Properties predicted by machine learning.

When Al4GeO4 (Cmc2_1) is calculated with ML-r2SCAN meta-GGA (remark: without LO-TO splitting), the highest optical phonon frequency at Γ is 828 cm⁻¹.
When Ba2InThS6 (P2_1/c) is calculated with ML-r2SCAN meta-GGA (remark: without LO-TO splitting), the highest optical phonon frequency at Γ is 376 cm⁻¹.